Output of a DFT surrogate for possibly hypothetical materials

According to ML-r2SCAN, TiGe7O16 (Immm) has an orientation-averaged linear expansion coefficient α(300 K) of 5.3 ppm/K.
At the ML model of the study of adsorption in HSE06 (starting from r2SCAN's structures) level, the (011) surface of RhB (Pnma, no. 62) shows a ΔE_ads(NH3) at the HSE06 level of -1.12 eV.
At the ML-r2SCAN+rVV10 level, Cr2AlC(0001) (P63/mmc) grown on BP(110) (F-43m) (remark: this method failed a lab check) shows a work of separation per unit area of 4.08 J m-2.
At the ML-r2SCAN level, Ba2PdAl6Ga (R-3m, no. 166) shows an estimated VBM–CBM gap of 0.00 eV.
At the ML-r2SCAN+rVV10 level, glassy Hf0.72La0.28OxNy (N/(N+O) = 0.3) (remark: a learned potential made the glass) shows a ΔE_form of -3.11 eV per atom.
At the ML-r2SCAN+rVV10 level, BaO2(001) (I4/mmm) grown on MgB4(100) (Pnma) (remark: this method failed a lab check) shows a work of separation per unit area of 1.23 J m-2.
According to ML-r2SCAN with hybrid band edges, amorphous Hf0.8Al0.2O1.9 on InAs (remark: a learned potential made the glass; this method failed a lab check) has a conduction band offset (Hf0.8Al0.2O1.9 relative to InAs) of 3.51 eV.
At the ML-r2SCAN level, Pr6ReO12 (R-3, no. 148) shows a ΔEf of -3.30 eV per atom.
According to ML-r2SCAN, the (001) surface of Ni5Ta3O12 (P1, no. 1) has an E_vac − EF of 5.01 eV.
According to ML-r2SCAN+rVV10 with HSE06 band edges, the Fr vacancy in Fr2CeAg2Te4 (C2/m, no. 12) (remark: further charges may be stable) has an acceptor ionization energy (0/-) of 0.09 eV.
At the ML-RPBE level, the (001) surface of RbBa7Ni9Ru3Zn4GeP15 (Pmm2, no. 25) shows a RPBE Ead(CO) of -0.31 eV.
According to ML-r2SCAN, melt-quenched amorphous Mn16Ta8W76 (remark: a learned potential made the glass; the modulus is about 15% above a fully relaxed glass's) has a Young's modulus E of 200 GPa.
At the ML-r2SCAN+U level, Rb2ZrWO4 (R-3m, no. 166) shows a modulus of rigidity of 65 GPa.
According to ML-r2SCAN, BaScCu2 (Amm2) has a plasma energy of 3.23 eV.
At the ML-r2SCAN level, Ag2PdO3 (Imma, no. 74) shows a ΔEf of -0.31 eV per atom.
According to ML-r2SCAN+rVV10, glassy In0.65Hf0.21Zn0.09Te0.05O1.585 (remark: a learned potential made the glass) has a density of 7.30 g/cc.